Predictions of a model fitted to DFT for known or invented materials

We ran ML-DFT (r2SCAN) on Hf9NbCo3Se21 (Pmc21) and found that its Poisson ratio (ν) is 0.234.
We ran ML-DFT (r2SCAN) on La4Sc8As6P3S3 (Imm2) and found that its elastic tensor component C13 is 50 GPa.
When Cs5AuO2Te (P4/mmm) is calculated with ML-r²SCAN+rVV10, the valence-band separation Ev1 − Ev2 is 0.005 eV.
We ran ML-DFT (r2SCAN) on NbMoCo2 (P4/mmm) and found that its degree of spin polarisation at the Fermi energy is 15 %.